Rough figures, taken from calculations and perturbed at random.

Evaluating the segregation energy (from the interior of Al0.25Ga0.75As) for an interstitial copper atom at the interface of Al<sub>0.25</sub>Ga<sub>0.75</sub>As grown on (001)-oriented GaAs (1.56×10¹⁴ cm⁻²) with approximate r2SCAN meta-GGA gives about 0.0 eV.
In the case of lead replacing germanium or silicon at the interface of Si<sub>0.5</sub>Ge<sub>0.5</sub> grown on (001)-oriented germanium (1.55×10¹⁴ cm⁻²) (remark: the alloy is an ordered stand-in), the segregation energy (from the interior of Ge) from approximate r2SCAN meta-GGA is about 0.0 eV.
For SrMg<sub>2</sub>As<sub>2</sub>(0001) [P-3m1]/GaAs(110) [F-43m], approximate r2SCAN+rVV10 with HSE06 band edges gives the valence offset (film less substrate) as -0.8 eV.
The value we adopt for the approximate r2SCAN with HSE06 band edges hole barrier of a film of Ni<sub>2</sub>In on InAlP<sub>2</sub>(001) (remark: this method failed its lab check) is about 1.28 eV.
This section concerns F on O's site next to a vacancy of O in monoclinic HfO2 (P21/c), whose binding energy (positive if they attract) (between neutral defects) in approximate HSE06 hybrid DFT is 0.7 eV.
Method: approximate r2SCAN meta-GGA; property: energy relative to the main interface site (in place of N, in the fourth atomic layer of GaN); structure: Bi substituting for N at the AlN/GaN(0001) heterointerface (2.85×10¹⁴ cm⁻²); value: 0.01 eV.
In this work, the shift of the electron barrier for the phosphorus dopant replacing silicon at site 3 of atomic plane 3 (coordinated by 4 Si) at the interface between silicon and amorphous Co<sub>0.50</sub>Si<sub>0.50</sub>, sample 2 at the approximate HSE06 (Ansatz, unrelaxed) level is about -1.02 eV.
Evaluating the electron barrier for ZrSi<sub>2</sub>(010) [Cmcm] on top of KPrO<sub>2</sub>(10-14) [R-3m] (remark: this method failed a lab check: a barrier's change between two metals on one substrate; 4f levels left out) with approximate r2SCAN+rVV10 with HSE06 band edges gives about 0.8 eV.
Result for the Al–Ti complex (Al<sub>Zr</sub>–Ti<sub>Hf</sub>) in monoclinic ordered Hf<sub>0.5</sub>Zr<sub>0.5</sub>O<sub>2</sub> (Pc, ordered alloy), approximate HSE06 hybrid DFT level, transition level below conduction band (-2/-3): 0.09 eV.
The short answer is that the approximate HSE06 hybrid DFT binding energy (positive if they attract) (Fermi level at the valence band's top) for C on Si's site next to N on C's site in 3C-SiC (F-43m) is 0.14 eV.
Note that the approximate r2SCAN with hybrid band edges electron barrier for amorphous Y<sub>0.7</sub>Si<sub>0.3</sub>O<sub>1.65</sub> in contact with GaN (remark: a learned potential made the glass; this method failed a lab check: barrier for electrons) is 2.39 eV.
In this work, the energy relative to the main interface site (in place of Ge, in the interior of Ge) for an interfacial C_Ge or C_Si defect in the Ge/Si(110) heterostructure (1.59×10¹⁴ cm⁻²) at the approximate HSE06 hybrid DFT level is 0.2 eV.
For reference, the approximate r2SCAN (Ansatz, on VASP's structure) segregation energy from the bulk for P for Ge in plane 2 (site 3, with 1 Ge and 3 Si as neighbours) at a contact of amorphous Ti0.33(Si,Ge)0.67 on Si0.5Ge0.5, sample 3 is about -0.70 eV.
Result for 1L-BiOCl/1L-PtTe<sub>2</sub> (remark: unreliable, as it has next to no gap), approximate r2SCAN+rVV10 with HSE06 band edges level, electron barrier from the lower sheet into the upper: -1.1 eV.
For Sb for Si in plane 1 (site 3, with 4 Ti and 3 Si as neighbours) at a contact of amorphous Ti0.62Si0.38 on Si, sample 2, the segregation energy from the bulk at the approximate r2SCAN (VASP, relaxed) level of theory is about -0.65 eV.
With the approximate HSE06 hybrid DFT functional, the metastable transition level below conduction band (+4/+3) for the Cd–P complex (Cd<sub>Ga</sub>–P<sub>N</sub>) in wurtzite gallium nitride (P6<sub>3</sub>mc) (remark: Cd_Ga–P_N(+4) can rearrange into a lower defect; Cd_Ga–P_N(+4) may not be converged; Cd_Ga–P_N can rearrange into a lower defect) works out to 2.57 eV.
